# Output of a DFT surrogate for real and hypothetical materials (not calculations)

[ML-r2SCAN] Y₂WO₆ (P2₁2₁2₁): hole eff. mass (c direction) = 15.0 mₑ
[ML-r2SCAN+rVV10] Ba5N4 (P-1): hole eff. mass (c direction) = 2.40 mₑ
[ML-r2SCAN+U] LiCuPO4 (Pnma): hole eff. mass (c direction) = 8.5 mₑ
[ML-r2SCAN+U] ZnFeAlO₄ (P2₁): hole eff. mass (c direction) = 7.7 mₑ